Surrogate-model predictions

compound	method	remark	work of separation [J/m^2]
orthorhombic Ca₃VN₃ (100) covered by rock-salt NbN (100)	ML-predicted r2SCAN+rVV10	this method failed a lab check: work of separation	1.17
CrB-type TaB (010) covered by tetragonal CoPt (001)	ML-predicted r2SCAN+rVV10	-	5.53
tetragonal Sn (110) covered by α-Tl (101̄1)	ML-predicted r2SCAN+rVV10	-	0.99
monoclinic LaTaO₄ (011) covered by hexagonal MoP (101̄0)	ML-predicted r2SCAN+rVV10	this method failed a lab check: work of separation	0.72
interface between Sr (111) and HfN (110)	ML-predicted r2SCAN+rVV10	this method has passed no lab check, and failed one on pairs that react	2.15
Pnma HfSi(001) on R-3m SrCN2(11-20)	ML-predicted r2SCAN+rVV10	this method failed a lab check: work of separation	1.05
hexagonal YSi₂ (112̄0) covered by full-Heusler Co₂FeAl (111)	ML-predicted r2SCAN+rVV10	-	4.1
2H delafossite AgAlO₂ (112̄0) covered by β-Co (100)	ML-predicted r2SCAN+rVV10	this method failed a lab check: work of separation	1.62
monoclinic MgGeO₃ (110) covered by H-phase Ti₂AlN (0001)	ML-predicted r2SCAN+rVV10	this method failed a lab check: work of separation	3.2
layered LiNbO₂ (0001) covered by cubic V₃Sb (100)	ML-predicted r2SCAN+rVV10	this method failed a lab check: work of separation	1.16
interface between Sn (100) and BeAl₂O₄ (100)	ML-predicted r2SCAN+rVV10	this method failed a lab check: a work of adhesion's change between two substrates	0.94
trigonal CaMg₂Bi₂ (0001) covered by B1 NaH (100)	ML-predicted r2SCAN+rVV10	-	0.56
palmierite-type Ba₃V₂O₈ (0001) covered by CsCl-type VTc (110)	ML-predicted r2SCAN+rVV10	this method failed a lab check: work of separation	0.48
chalcopyrite CuAlTe₂ (110) covered by face-centered cubic Pd (110)	ML-predicted r2SCAN+rVV10	this method failed a lab check: work of separation	2.44
P6/mmm CoSn(20-21) on I4/m Hf5Te4(110)	ML-predicted r2SCAN+rVV10	-	1.31
tetragonal BaNb₄O₆ (001) covered by tetragonal Mo₂N (001)	ML-predicted r2SCAN+rVV10	-	3.02
cubic Ca₃BiN (110) covered by tetragonal Pt₃Ge (112)	ML-predicted r2SCAN+rVV10	this method failed a lab check: work of separation	2.1
orthorhombic LaBO₃ (101) covered by cubic LaSb (100)	ML-predicted r2SCAN+rVV10	this method failed a lab check: work of separation	0.63
P63/mmc Ru(0001) on F-43m CdS(111)B	ML-predicted r2SCAN+rVV10	this method failed a lab check: work of separation	2.69
monoclinic AlWO₄ (201̄) covered by δ-TaNi₃ (100)	ML-predicted r2SCAN+rVV10	this method failed a lab check: work of separation	1.42
tetragonal Ni₂B (101) covered by cubic Mo₃Ge (100)	ML-predicted r2SCAN+rVV10	-	4.41
cubic Hg₃S₂Cl₂ (100) covered by cubic TiN (100)	ML-predicted r2SCAN+rVV10	this method failed a lab check: work of separation	1.27
orthorhombic BaZnOS (110) covered by tetragonal BaS₃ (100)	ML-predicted r2SCAN+rVV10	-	1
cubic RuTe₂ (111) covered by rhombohedral Al₄C₃ (0001)	ML-predicted r2SCAN+rVV10	-	0.57
tetragonal Na₂HgO₂ (001) covered by orthorhombic ZrSi (010)	ML-predicted r2SCAN+rVV10	this method failed a lab check: work of separation	0.4
Pm-3m MgPd(100) on R-3c Zr3O(10-11)	ML-predicted r2SCAN+rVV10	-	3.72
Cmcm LaRh(010) on Fm-3m LiI(100)	ML-predicted r2SCAN+rVV10	this method failed a lab check: work of separation	0.43
hexagonal InN (101̄0) covered by orthorhombic V₃B₄ (001)	ML-predicted r2SCAN+rVV10	this method failed a lab check: work of separation	3.16
tetragonal BaMoO₄ (101) covered by orthorhombic Pd₂B (101)	ML-predicted r2SCAN+rVV10	this method failed a lab check: work of separation	0.62
sulvanite-type Cu₃TaTe₄ (110) covered by cubic ScPt (110)	ML-predicted r2SCAN+rVV10	this method failed a lab check: work of separation	1.22
trigonal TiSe₂ (0001) covered by monoclinic Nb₆C₅ (111̄)	ML-predicted r2SCAN+rVV10	-	1.86
scheelite-type CaWO₄ (112) covered by orthorhombic Ba₂ZnAs₂ (110)	ML-predicted r2SCAN+rVV10	-	0.58